Approximate values from a learned model for possibly hypothetical materials:

We ran ML-r2SCAN with HSE06 band edges on lithium incorporated on the magnesium sublattice in trigonal ZnMgO2 (P3m1) (remark: further charges may be stable) and found that its (1-/0) charge transition level above the VBM is 1.0 eV.
When barium on the phosphorus site in orthorhombic AlBa3P3 (Cmce) is calculated with ML-r2SCAN+rVV10 with HSE06 band edges (remark: further charges may be stable), the (1-/0) charge transition level above the VBM is 1.4 eV.
When tellurium on the gallium site in rhombohedral AgGa3Li2Te4S2 (R-3m) is calculated with ML-r2SCAN+rVV10 with HSE06 band edges (remark: further charges may be stable), the (1-/0) charge transition level above the VBM is 0.5 eV.
When selenium on the molybdenum site in trigonal Mo2Se3O (P3m1) is calculated with ML-HSE06 (remark: further charges may be stable), the (1-/0) charge transition level above the VBM is 0.8 eV.
We ran ML-HSE06 on Cu on P's site in LaMgCuP2 (P3m1) (remark: further charges may be stable) and found that its (1-/0) charge transition level above the VBM is 0.6 eV.
When the nitrogen self-interstitial in monoclinic Ca5Ge2N6 (C2/c) is calculated with ML-r2SCAN with HSE06 band edges (remark: further charges may be stable), the (1-/0) charge transition level above the VBM is 1.8 eV.
We ran ML-r2SCAN+rVV10 with HSE06 band edges on nitrogen incorporated on the selenium sublattice in orthorhombic CsP2Se3 (Pnma) (remark: further charges may be stable) and found that its (1-/0) charge transition level above the VBM is 0.9 eV.
We ran ML-r2SCAN with HSE06 band edges on the fluorine self-interstitial in hexagonal cesium magnesium fluoride (P6_3/mmc) (remark: further charges may be stable) and found that its (1-/0) charge transition level above the VBM is 3.5 eV.
We ran ML-DD-RSH-CAM on nitrogen incorporated on the sulfur sublattice in stannite copper zinc tin sulfide (remark: further charges may be stable) and found that its (1-/0) charge transition level above the VBM is 1.3 eV.
When N on Se's site in PtSnSe (Pca21) is calculated with ML-HSE06 (remark: further charges may be stable), the (1-/0) charge transition level above the VBM is 0.5 eV.
We ran ML-HSE06 on a hydrogen vacancy in alpha-potassium aluminium hydride (remark: further charges may be stable) and found that its (1-/0) charge transition level above the VBM is 4.9 eV.
When a silicon vacancy in hexagonal HgSi4O9 (P-6c2) is calculated with ML-HSE06 (remark: further charges may be stable), the (1-/0) charge transition level above the VBM is 2.1 eV.
We ran ML-HSE06 on a phosphorus vacancy in orthorhombic GaSiP3 (Pnma) (remark: further charges may be stable) and found that its (1-/0) charge transition level above the VBM is 0.4 eV.
We ran ML-r2SCAN with HSE06 band edges on La vacancy in LaSiO3 (P-31m) (remark: further charges may be stable) and found that its (1-/0) charge transition level above the VBM is 0.7 eV.
We ran ML-HSE06 on a silver vacancy in monoclinic CrAgSrSe3 (P2_1/m) (remark: further charges may be stable) and found that its (1-/0) charge transition level above the VBM is 0.0 eV.
When zinc incorporated on the indium sublattice in tetragonal InMg2AgTe4 (I-42m) is calculated with ML-r2SCAN+rVV10 with HSE06 band edges (remark: further charges may be stable), the (1-/0) charge transition level above the VBM is 0.2 eV.
We ran ML-r2SCAN+rVV10 with HSE06 band edges on P vacancy in B7H10Al3FNO12P3 (P-1) (remark: further charges may be stable) and found that its (1-/0) charge transition level above the VBM is 3.3 eV.
When chromium incorporated on the praseodymium sublattice in hexagonal Zn3PrP3 (P6_3/mmc) is calculated with ML-HSE06 (remark: further charges may be stable; 4f levels left out), the (1-/0) charge transition level above the VBM is 0.2 eV.
When a zirconium vacancy in monoclinic Sn3ZrO8 (P2) is calculated with ML-r2SCAN with HSE06 band edges (remark: further charges may be stable), the (1-/0) charge transition level above the VBM is 2.0 eV.
We ran ML-HSE06 on magnesium incorporated on the boron sublattice in monoclinic strontium metaborate (P2_1) (remark: further charges may be stable) and found that its (1-/0) charge transition level above the VBM is 1.0 eV.
When N on O's site in Cd4OSe3 (Pmn21) is calculated with ML-r2SCAN with HSE06 band edges (remark: further charges may be stable), the (1-/0) charge transition level above the VBM is 0.6 eV.
We ran ML-DD-RSH-CAM on a selenium vacancy in orthorhombic AlZnCuSe3 (C222_1) (remark: further charges may be stable) and found that its (1-/0) charge transition level above the VBM is 2.3 eV.
We ran ML-HSE06 on niobium incorporated on the tungsten sublattice in orthorhombic WMg3N4 (Pmn2_1) (remark: further charges may be stable) and found that its (1-/0) charge transition level above the VBM is 0.7 eV.
When silicon on the selenium site in triclinic KSiSe3 (P-1) is calculated with ML-HSE06 (remark: further charges may be stable), the (1-/0) charge transition level above the VBM is 1.8 eV.
We ran ML-DD-RSH-CAM on boron incorporated on the sulfur sublattice in cubic germanium monosulfide (F-43m) (remark: further charges may be stable) and found that its (1-/0) charge transition level above the VBM is 0.5 eV.
When niobium incorporated on the hafnium sublattice in cubic hafnium oxysulfide (P2_13) is calculated with ML-HSE06 (remark: further charges may be stable), the (1-/0) charge transition level above the VBM is 2.6 eV.
We ran ML-r2SCAN+rVV10 with HSE06 band edges on palladium incorporated on the erbium sublattice in orthorhombic HgErCsSe3 (Cmcm) (remark: further charges may be stable; 4f levels left out) and found that its (1-/0) charge transition level above the VBM is 0.8 eV.
We ran ML-r2SCAN with HSE06 band edges on N on O's site in La2O2(O2) (C2/m) (remark: further charges may be stable) and found that its (1-/0) charge transition level above the VBM is 2.7 eV.
We ran ML-r2SCAN+rVV10 with HSE06 band edges on lithium incorporated on the magnesium sublattice in monoclinic Mg2TeSe (Cm) (remark: further charges may be stable) and found that its (1-/0) charge transition level above the VBM is 0.8 eV.
We ran ML-HSE06 on boron incorporated on the carbon sublattice in trigonal Sc2CBr2 (P-3m1) (remark: further charges may be stable) and found that its (1-/0) charge transition level above the VBM is 0.9 eV.
When magnesium incorporated on the lutetium sublattice in beta-lutetium pyrosilicate is calculated with ML-DD-RSH-CAM (remark: further charges may be stable), the (1-/0) charge transition level above the VBM is 2.4 eV.
When magnesium incorporated on the gallium sublattice in tetragonal GaInN2 (I-42d) is calculated with ML-r2SCAN with HSE06 band edges (remark: further charges may be stable), the (1-/0) charge transition level above the VBM is 0.1 eV.